Values estimated by a neural network for known or invented materials (not calculations)

ML-HSE run on rhombohedral P2Se3(01-12) surface (R-3c), from the bulk band edges finished: ionization potential = 5.34 eV
ML-HSE run on Ba4Sb2O (I4/mmm), (110) surface, from the bulk band edges finished: ionization potential = 2.28 eV
ML-r²SCAN run on Na2GeSO6 (P-31c), (0001) surface, from the bulk band edges finished: ionization potential = 4.73 eV
ML-HSE run on tetragonal Al2AsP(110) surface (I-42d), from the bulk band edges finished: ionization potential = 5.97 eV